Within an ML model of the study of a defect (r²SCAN, against HSE06's band edges), a hydrogen interstitial (H_i) in AlGa3P4 (space group No. 121) (remark: further charges may be stable) is found to have a defect formation energy E_f (E_F at midgap, most favorable chemical potentials) of 2.21 eV. Interstitial S in BaSnSb2S6 (space group Pmn21) (in the growth that favours it most) was studied in ML-r²SCAN+rVV10 with HSE06 band edges (remark: further charges may be stable), where its defect formation energy at mid-gap equals 0.87 eV. Gold incorporated on the gallium sublattice (Au_Ga) in GaMg2AgTe4 (space group No. 121) was studied in an ML model of the study of a defect (r²SCAN+rVV10, against HSE06's band edges, with one trapped carrier's self-interaction removed) (remark: further charges may be stable), where its defect formation energy E_f (E_F at midgap, most favorable chemical potentials) equals 1.15 eV. A hydrogen interstitial (H_i) in BiLa3O3 (space group No. 12) (at the chemical potential limit most favorable to the defect) was studied in ML-r²SCAN with HSE06 band edges (remark: further charges may be stable), where its defect formation energy at mid-gap equals 0.31 eV. Within an ML model of the study of a defect (r²SCAN, against HSE06's band edges), a hydrogen interstitial (H_i) in ZnTe (zinc telluride) (remark: further charges may be stable) is found to have a defect formation energy E_f (E_F at midgap, most favorable chemical potentials) of 2.21 eV. Tin incorporated on the germanium sublattice (Sn_Ge) in CeGe7O16 (space group No. 1) (at the chemical potential limit most favorable to the defect) was studied in ML-r²SCAN with HSE06 band edges (remark: further charges may be stable), where its defect formation energy at mid-gap equals 0.69 eV. Within an ML model of the study of a defect (r²SCAN, against HSE06's band edges), interstitial H in Ag6SiO4(SO4) (space group I41/amd) (remark: further charges may be stable) is found to have a defect formation energy E_f (E_F at midgap, most favorable chemical potentials) of 1.10 eV. Sulfur incorporated on the phosphorus sublattice (S_P) in RuP3 (space group No. 2) (at the chemical potential limit most favorable to the defect) was studied in ML-r²SCAN with HSE06 band edges (remark: further charges may be stable), where its defect formation energy at mid-gap equals 0.41 eV. Within ML-r²SCAN with HSE06 band edges, vanadium incorporated on the lanthanum sublattice in NbLaCa2O6 (space group No. 7) (at the chemical potential limit most favorable to the defect) (remark: further charges may be stable) is found to have a defect formation energy at mid-gap of 0.89 eV. Within ML-r²SCAN with HSE06 band edges, a magnesium-on-calcium antisite defect (Mg_Ca) in CaMgP2O7 (calcium magnesium diphosphate) (space group No. 2) (at the chemical potential limit most favorable to the defect) (remark: further charges may be stable) is found to have a defect formation energy at mid-gap of 0.44 eV. A nickel interstitial (Ni_i) in Be2Si2AsP3 (space group No. 5) was studied in an ML model of the study of a defect (r²SCAN, against HSE06's band edges) (remark: further charges may be stable), where its defect formation energy E_f (E_F at midgap, most favorable chemical potentials) equals 1.72 eV. Within ML-r²SCAN with HSE06 band edges, the nitrogen self-interstitial (N_i) in C16H12N2O3 (space group No. 2) (at the chemical potential limit most favorable to the defect) (remark: further charges may be stable) is found to have a defect formation energy at mid-gap of 2.64 eV. Within an ML model of the study of a defect (r²SCAN, against HSE06's band edges), aluminum incorporated on the zinc sublattice (Al_Zn) in Be4ZnS5 (space group No. 4) (remark: further charges may be stable) is found to have a defect formation energy E_f (E_F at midgap, most favorable chemical potentials) of 0.03 eV. Within ML-r²SCAN with HSE06 band edges, nickel incorporated on the boron sublattice (Ni_B) in YInB2O6 (space group No. 148) (at the chemical potential limit most favorable to the defect) (remark: further charges may be stable) is found to have a defect formation energy at mid-gap of 1.58 eV. Chlorine incorporated on the oxygen sublattice (Cl_O) in ZnLaPO (space group No. 129) (at the chemical potential limit most favorable to the defect) was studied in ML-r²SCAN with HSE06 band edges (remark: further charges may be stable), where its defect formation energy at mid-gap equals 1.33 eV. Nickel incorporated on the tin sublattice (Ni_Sn) in Sn2Sr2TeS3 (space group No. 4) was studied in an ML model of the study of a defect (r²SCAN, against HSE06's band edges) (remark: further charges may be stable), where its defect formation energy E_f (E_F at midgap, most favorable chemical potentials) equals 1.38 eV.